Estimates for ideal, clean interfaces

a Mo$_2$GaC(0001)/ZrW$_2$(111) stack was studied in ML-estimated r2SCAN+rVV10, where its work of separation (WoS) equals 6.45 J m⁻².